Estimated by a model fitted to DFT

Q: What does ML-r2SCAN+rVV10 give for the V<sub>2</sub>O<sub>5</sub>(001)/Ga<sub>2</sub>S<sub>3</sub>(010) interface?
A: The work of interfacial separation is 0.45 J/m2.

Q: What does ML-r2SCAN+rVV10 give for the LaSe(100)/LiRhO<sub>2</sub>(10-14) interface (remark: this method failed a lab check: work of separation)?
A: The work of interfacial separation is 2.65 J/m2.

Q: What does ML-r2SCAN+rVV10 give for the Zr<sub>3</sub>Al<sub>3</sub>C<sub>5</sub>(0001)/ZrIr<sub>3</sub>(111) interface?
A: The work of interfacial separation is 4.18 J/m2.

Task: estimate the ML-r2SCAN+rVV10 result for the Zr<sub>2</sub>InN(0001)/PbClF(001) interface (remark: this method failed a lab check: work of separation).
Answer: work of interfacial separation 1.57 J/m2

Q: What does ML-r2SCAN+rVV10 give for the Ga(001)/orthorhombic CsPbBr<sub>3</sub>(010) interface (remark: this method failed a lab check: work of separation)?
A: The work of interfacial separation is 0.45 J/m2.

Task: estimate the ML-r2SCAN+rVV10 result for Fm-3m Pd(111) on P63/mcm Hf5Ge3(10-10).
Answer: work of interfacial separation 5.04 J/m2

Q: What does ML-r2SCAN+rVV10 give for rutile-type GeO<sub>2</sub>(101) covered by Mg(0001) (remark: this method failed a lab check: a work of adhesion's change between two substrates)?
A: The work of separation (WoS) is 3.19 J/m2.

Q: What does ML-r2SCAN+rVV10 give for the ScSi(111)/IrO<sub>2</sub>(110) interface?
A: The work of interfacial separation is 3.82 J/m2.